# Properties predicted by machine learning for known or invented materials (not calculations)

| compound | symmetry | method | result |
|---|---|---|---|
| GeS | P4₂/m, tetragonal | ML-r²SCAN+rVV10 | mh 0.84 m₀ |
| C₁₂H₃₀IN₆NaO₆ | R3̄, rhombohedral | ML-r²SCAN+rVV10 | mh 17.8 m₀ |
| YIn(PO₄)₂ | P1, triclinic | ML-r²SCAN+U | mh 5.1 m₀ |
| RbLiCa4Sb2O2 | P2/m | ML-HSE06 with spin-orbit coupling where it matters, averaged at 300 K, over all directions | avg. mh* at the HSE06 level 0.34 m₀ |
| Na₂HPSe₄·H₂Se | P1̄, triclinic | ML-r2SCAN meta-GGA | mh 2.75 m₀ |
| EuBiGeO₅ | R3, rhombohedral | ML-r2SCAN meta-GGA | mh 6.3 m₀ |
| TlLuS₂ | R3̄m, rhombohedral | ML-r2SCAN meta-GGA | mh 0.34 m₀ |
| Sc₂GeSe₅ | Imm2, orthorhombic | ML-r²SCAN+rVV10 | mh 0.63 m₀ |
| TlCrGeSe₃ | P2₁/m, monoclinic | ML-r²SCAN+rVV10 | mh 0.48 m₀ |
| NbAl₃Fe₂Cu₄O₁₂ | P4/nbm, tetragonal | ML-r²SCAN+U | mh 7.1 m₀ |
| Be2SeS | P-4m2 | ML-r²SCAN+rVV10 | mh 0.58 m₀ |
| Na₄Sc₃AlO₈ | P1, triclinic | ML-r²SCAN+U | mh 3.5 m₀ |
| Ra(NbH₆)₂ | P1, triclinic | ML-r²SCAN+rVV10 | mh 1.49 m₀ |
| LiHoW2O8 | P2/c | ML-r2SCAN meta-GGA | mh 3.5 m₀ |
| RbNbC₂O₇ | P2₁, monoclinic | ML-r2SCAN meta-GGA | mh 8.6 m₀ |
| K₆AlAs₃ | P2₁/m, monoclinic | ML-r²SCAN+rVV10 | mh 3.22 m₀ |
| Ba₂BeN₂ | C2/m, monoclinic | ML-r2SCAN meta-GGA | mh 1.57 m₀ |
| Ca₄MgTa₁₀O₃₀ | Imm2, orthorhombic | ML-r2SCAN meta-GGA | mh 3.3 m₀ |
| Al2PbCl8 | C2/c | ML-r²SCAN+rVV10 | mh 6.0 m₀ |
| HgS2 | R-3 | ML-r2SCAN meta-GGA | mh 0.60 m₀ |
| K₃RbTl₂Cr₂Br₁₂ | Fm3̄m, cubic | ML-r²SCAN+rVV10 | mh 1.60 m₀ |
| In₃SbF₆ | P2₁/c, monoclinic | ML-r²SCAN+U | mh 1.15 m₀ |
| Mg6Sb2Te3 | I-4m2 | ML-r²SCAN+rVV10 | mh 0.80 m₀ |
| Rb₃MoF₆ | P2₁/c, monoclinic | ML-r²SCAN+U | mh 38 m₀ |